Surrogate-model predictions

Q: What does ML-r2SCAN+rVV10 give for Ag3Sn(100) (Pmmn) deposited on MnPS3(001) (C2/m) (remark: this method failed a lab check: work of separation)?
A: The work of separation per unit area is 0.43 J/m^2.

Task: estimate the ML-r2SCAN+rVV10 result for ScSb(100) (Fm-3m) deposited on V(110) (Im-3m).
Answer: work of separation per unit area 2.82 J/m^2

Q: What does ML-r2SCAN+rVV10 give for Zr5Te6(10-10) (P-3m1) deposited on MoO3(100) (Pnma) (remark: this method failed a lab check: work of separation)?
A: The work of separation per unit area is 1.61 J/m^2.

Q: What does ML-r2SCAN+rVV10 give for Ag2BaSnSe4(010) (I222) deposited on GaAs(111)A (F-43m)?
A: The work of separation per unit area is 0.97 J/m^2.